ML estimates for materials that may not exist.

## amorphous 57.1SiO2·25.7Ta2O5·14.3La2O3·2.9Al2O3
ML-HSE results
remark: a learned potential made the glass
predicted Eg (with band tails): 5.19 eV

## Mg21Zr2Ti7Mn2 (P-1, #2), (001) facet
ML-r²SCAN results
O adsorption energy (r2SCAN): -2.32 eV

## amorphous Sb70B15Zr15 oxynitride with 35% N
ML-r²SCAN results
remark: a learned potential made the glass
zero-frequency dielectric constant: 22.6

## amorphous 57ZrO2·43BaO
ML-r2SCAN+rVV10 results
remark: a learned potential made the glass
Young modulus: 72 GPa

## P42/mnm RuO2(100) on Pnnm RuAs2(010)
ML-r2SCAN+rVV10 results
remark: this method failed a lab check
work of interfacial separation: 1.51 J/m^2

## Zr5ScAg2GeN2 (P-4, #81)
ML-r²SCAN results
ħω_p (r²SCAN): 2.18 eV

## Zn on H-terminated diamond(110)
ML-r2SCAN with HSE06 band edges results
remark: this method failed a lab check
n-SBH: 4.91 eV

## cubic GeTe(100) contacted by HfN(100)
ML-r2SCAN+rVV10 with HSE06 band edges results
remark: this method failed a lab check
n-SBH: 0.05 eV

## single-layer WS2/Ti2CCl2
ML-r2SCAN+rVV10 with HSE06 band edges results
remark: this method failed a lab check
n-SBH: 0.94 eV

## Cu2HAsO4 (P3_112, #151)
ML-r²SCAN results
formation energy from the elements: -0.90 eV/atom

## La3SeO7 (P2_12_12_1, #19)
ML-r2SCAN+U results
conduction-band effective mass: 6.7 mₑ

## La4CrGe5Au (Fddd, #70)
ML-r²SCAN results
intraband plasma frequency: 1.57 eV

## Li4B2S6 (P-3m1, #164)
ML-r²SCAN results
remark: without LO-TO splitting
highest optical phonon frequency at Γ: 888 1/cm

## Cs4Pb9 (P2_1/c, #14)
ML-r²SCAN results
remark: without LO-TO splitting
highest optical phonon frequency at Γ: 147 1/cm

## amorphous Al76Si24 oxide
ML-r²SCAN results
remark: a learned potential made the glass
formation energy: -3.06 eV/atom

## CaI2(0001)/BaSi2O5(100) junction
ML-r2SCAN+rVV10 results
remark: this method failed a lab check
work of interfacial separation: 0.18 J/m^2

## Rh, single iridium impurity atom
ML-r²SCAN results
heat of solution with respect to the pure elemental solute: -0.02 eV

## amorphous Ti67Al16Hf11W6 oxide
ML-r2SCAN+rVV10 results
remark: a learned potential made the glass
Young modulus: 124 GPa

## HgZn4Se5 (I-4, #82), (120) facet
ML-r²SCAN results
ionization energy: 5.86 eV

## AlPd4Rh (R3m, #160)
ML-r²SCAN results
intrinsic resistivity at 300 K: 17.4 μΩ-cm

## Y2Hf14BP7 (Cm, #8), (001) facet
ML-r²SCAN results
E_vac − EF: 3.38 eV

## Nb (Im-3m), dilute Te solute
ML-r²SCAN results
heat of solution with respect to the pure elemental solute: -0.65 eV

## AcSc22O34 (P-1, #2)
ML-r²SCAN results
formation energy from the elements: -3.79 eV/atom

## CaNi3RhC (P6/mmm, #191)
ML-r²SCAN results
intraband plasma frequency: 3.01 eV

## GdHBrF (P41)
ML-r2SCAN+rVV10 results
formation energy from the elements: -2.51 eV/atom

## GeS (C2/c, #15)
ML-r2SCAN+rVV10 results
formation energy from the elements: -0.23 eV/atom

## C18H28FeN14O2Se2 (P-1, #2)
ML-r2SCAN+rVV10 results
conduction-band effective mass: 9.9 mₑ

## FeSeO4 (Pnma, #62), (011) facet, from the bulk band edges
ML-r2SCAN+U results
ionization energy: 6.95 eV

## In0.125Ga0.875As0.25Sb0.75/Hg0.3125Cd0.6875S0.375Se0.625 on GaSb(110)
ML-HSE06+SOC results
remark: this method failed a lab check
CBO (Hg0.3125Cd0.6875S0.375Se0.625 relative to In0.125Ga0.875As0.25Sb0.75): -0.56 eV

## CuTa2PN4 (Pmn2_1, #31), (110) facet
ML-r2SCAN+rVV10 results
ionization energy: 4.98 eV

## BaMgAsF (P4/nmm)
ML-r²SCAN results
remark: without LO-TO splitting
highest optical phonon frequency at Γ: 320 1/cm

## Ca3Ge2O7 (P2_1/c, #14), interstitial silver atom
an ML model of the study of a defect (r2SCAN, against HSE06's band edges) results
remark: further charges may be stable
defect formation energy (DFE) with EF at the center of the band gap, under defect-favoring growth conditions: 1.67 eV